Approximate values from a learned model for known or invented materials:

trigonal Mg₂In₂N₃ (P-3m1) by ML-DFT (r2SCAN) -> transverse contraction ratio 0.297
orthorhombic BaCa₃Pt (Cmcm) by ML-r2SCAN+rVV10 -> reflectivity at 450 nm 43.1 %